{"compound": "HgIn2TeSe3", "space_group": "P1", "method": "ML-r2SCAN+rVV10 and r2SCAN", "largest shear thickness coupling k2 [%]": 3.7}
{"compound": "Ca2ZnAs2", "space_group": "Cmc21", "method": "ML-r2SCAN+rVV10 and r2SCAN", "largest shear thickness coupling k2 [%]": 15.5}
{"compound": "MgBeGe2P4", "space_group": "I-4", "method": "ML-r²SCAN", "largest shear thickness coupling k2 [%]": 0.0}
{"compound": "BaMg2TeO6", "space_group": "R3", "method": "ML-r²SCAN", "largest shear thickness coupling k2 [%]": 3.7}
{"compound": "Ba2ZnZrS5", "space_group": "Cmc21", "method": "ML-r²SCAN", "largest shear thickness coupling k2 [%]": 0.6}
{"compound": "Ba8Mg3Zr4Ge6O31", "space_group": "P-421m", "method": "ML-r2SCAN and HSE06", "largest shear thickness coupling k2 [%]": 0.4}
{"compound": "Cs2BeSnS4", "space_group": "I-42m", "method": "ML-r²SCAN", "largest shear thickness coupling k2 [%]": 0.7}
{"compound": "YSiBS5", "space_group": "P31", "method": "ML-r²SCAN", "largest shear thickness coupling k2 [%]": 1.3}